tetragonal Ga₂Sb in I4/mcm by ML-r2SCAN => compression modulus 51.7 GPa
rhombohedral La₆Te₂SF₁₂ in R3̄m by ML-r2SCAN => ε_inf 4.35
orthorhombic AlGe₃N₅ in Pmn2₁ by ML-r2SCAN => m_e* 0.29 m₀
solid solution of hydrogen in cobalt at a temperature of 500 K by ML-r2SCAN => free energy of solute segregation to grain boundaries -0.23 eV
triclinic Sr₃Zr₄Sc₂O₁₄ (111̄) in P1̄ by ML-r2SCAN+U => specific surface energy 1.16 J/m²
a-W₄₈Ir₃₄Ta₁₈ (at.%) by ML-r2SCAN (remark: a learned potential made the glass) => energy of formation from the elements 0.01 eV per atom
ZrRu2 on 3C-SiC(001) by ML-r2SCAN with HSE06 band edges (remark: this method failed a lab check) => Schottky barrier height for electrons 0.51 eV
monoclinic CeY₂GeS₄ in P2₁/c by ML-HSE06 => estimated energy band gap 0.07 eV